the gallium phosphide/amorphous lanthanum disilicate interface was studied in ML-r2SCAN with hybrid band edges (remark: a learned potential made the glass; this method failed a lab check), where its conduction band offset (CBO, the insulator minus the semiconductor) equals 2.22 eV.

Within ML-r2SCAN+D4, orthorhombic BCl [Cmcm] is found to have an elastic shear modulus of 13.5 GPa.

Within ML-r2SCAN+rVV10 with HSE06 band edges, wurtz-stannite copper zinc silicon sulfide (010)/cubic lanthanum aluminate (110) is found to have a valence band lineup (film measured from the substrate) of 2.17 eV.

CaAl2 on Ge(001) was studied in ML-r2SCAN with HSE06 band edges (remark: this method failed a lab check), where its Ec − EF at the interface equals 0.33 eV.